Machine-learning estimates

At the ML-r²SCAN level, BeO4Se4Te2Zn (space group Pmn21) shows a widest phononic band gap of 195 1/cm.

At the ML-r²SCAN level, Cu2O8PdSn2 (space group C2/m) shows a widest phononic band gap of 10 1/cm.

At the ML-r²SCAN level, F5Na2Y (space group Pnma) shows a widest phononic band gap of 3 1/cm.

At the ML-r²SCAN+rVV10 level, Hg2CdSe2O (space group C2/c) shows a widest phononic band gap of 156 1/cm.

At the ML-r²SCAN+rVV10 level, Ag3Se3Y (space group R-3) shows a widest phononic band gap of 7 1/cm.

According to ML-r²SCAN, HoLaO8V2 (space group I-4m2) has a widest phononic band gap of 279 1/cm.

According to ML-r²SCAN, Sn6MoO8 (space group Fm-3m) has a widest phononic band gap of 31 1/cm.

At the ML-r²SCAN level, CaTi(PO4)2 (space group C2/c) shows a widest phononic band gap of 184 1/cm.

According to ML-r²SCAN, Co4Cr6Hf6Rh3Zn5 (space group P2/c) has a widest phononic band gap of 2 1/cm.

According to ML-r²SCAN, copper tantalum sulfide (space group P-43m) has a widest phononic band gap of 128 1/cm.

At the ML-r²SCAN level, YSn7Ru2Au5 (space group P63/mmc) shows a widest phononic band gap of 11 1/cm.

According to ML-r²SCAN, CsLiSnS2 (space group C2/m) has a widest phononic band gap of 28 1/cm.

At the ML-r²SCAN+U level, fluoride garnet F12In2Li3Na3 shows a widest phononic band gap of 60 1/cm.

At the ML-r²SCAN level, KFeSeS (space group Cc) shows a widest phononic band gap of 40 1/cm.

At the ML-r²SCAN+rVV10 level, AgCd2GaS4 (space group I-42m) shows a widest phononic band gap of 53 1/cm.

At the ML-r²SCAN level, KNiIO6 (space group P312) shows a widest phononic band gap of 103 1/cm.